ML estimates for real and hypothetical materials (not calculations)

[ML-r2SCAN+rVV10] C5CaMg2Mn2N10 (P-1): estimated Eg^SOC = 2.61 eV
[ML-r²SCAN] intermetallic Sr6BiIr (I4/mmm): estimated Eg^SOC = 0.00 eV
[ML-HSE] cesium calcium zinc phosphide CsCaZn4P7 (P21/c): estimated Eg^SOC = 1.52 eV
[ML-HSE] AgAlSSe (Pmm2): estimated Eg^SOC = 2.09 eV
[ML-HSE] Ca2YNbO6 (P21/c): estimated Eg^SOC = 5.00 eV
[ML-r²SCAN] magnesium indium tantalum oxide Mg2InTaO6 (R3): estimated Eg^SOC = 4.42 eV
[ML-HSE] F2OS (Pca21): estimated Eg^SOC = 6.51 eV
[ML-HSE] mercury gold fluoride HgAuF5 (P-1): estimated Eg^SOC = 3.45 eV
[ML-HSE] Sr8N5H (I-4): estimated Eg^SOC = 2.19 eV
[ML-r2SCAN+rVV10] K3Ca2PaGe3Au6S15 (P-1): estimated Eg^SOC = 1.57 eV
[ML-r2SCAN+U+rVV10] AgF12InMn2Tl2 (P1): estimated Eg^SOC = 1.73 eV
[ML-r²SCAN] vanadium titanium silicide VTiSi (Pnma): estimated Eg^SOC = 0.01 eV